Machine-learning estimates, not calculations

compound, functional, remark, result
Ti6Ge5(110) grown on HfSe3(001), estimated r2SCAN+rVV10, this method failed a lab check: work of separation, work of separation per unit area 1.95 J m-2
AcH2(110) grown on tetragonal BaTiO3(210), estimated r2SCAN+rVV10, this method failed a lab check: work of separation, work of separation per unit area 1.63 J m-2
Bi(0001) grown on Sr2NBr(0001), estimated r2SCAN+rVV10, this method failed a lab check: work of separation, work of separation per unit area 0.24 J m-2
Tl(0001) on BaO(110) (rock salt structure), estimated r2SCAN+rVV10, this method failed a lab check: a work of adhesion's change between two substrates, interface separation energy 0.82 J m-2